At the ML model of the study of adsorption in HSE06+D4 (starting from r2SCAN's structures) level, the (151) surface of Ca3La9Y3ScIn4 in Cmcm shows an adsorption energy of S by HSE06+D4 of -3.9 eV. At the ML-r2SCAN+rVV10 with HSE06 band edges level, a film of LaMg₂ (100) on monoclinic HfO₂ (101̄) (remark: this method failed a lab check) shows an electron barrier of 1.1 eV. At the ML-DFT-r2SCAN level, TaIr in contact with In₂AsP (110) shows an interface energy of 1.0 J/m². According to ML-r2SCAN+rVV10, Ca₂Zn₃ in I4₁md has a mean linear thermal expansion at 300 K of 19 ppm/K. At the ML-r2SCAN+U and HSE06 level, AgNiAlO₄ in C2/c shows a static dielectric constant of 11. According to ML-DFT-r2SCAN, CsLaF₄ in Pnma (temperature: 300) has a mean lattice thermal conductivity with one isotope of each element at 300 K by the Boltzmann equation in r2SCAN of 1.6 W/(m K). According to ML-r2SCAN+rVV10, monolayer ZrSe3 on Ti3C2Cl2 has a unrelaxed work of separation of 0.3 J/m². At the ML-HSE06+SOC level, the CdS₁₋ₓSeₓ (x = 0.5)/In₀.₂₅Al₀.₇₅As₀.₆₂₅Sb₀.₃₇₅ heterojunction on In₀.₆₂₅Al₀.₃₇₅As(001) (remark: this method failed a lab check) shows an electron barrier from the first layer into the second of 1.1 eV.